Values estimated by a neural network

ML-r²SCAN gives Mg3Zn10Ga2Au9 [Immm] an interband ε2 at 1 eV of 59.

ML-r²SCAN gives AlHF2 [R-3m] a Debye sound velocity vD of 4.90 km s⁻¹.

ML-r²SCAN gives AgNbWO6 [#46] an electron effective mass along [001] of 2.03 m₀.

ML-r2SCAN+rVV10 gives Ac6NiTe5 [#12] a spin-orbit-corrected formation energy per atom of -1.52 eV atom⁻¹.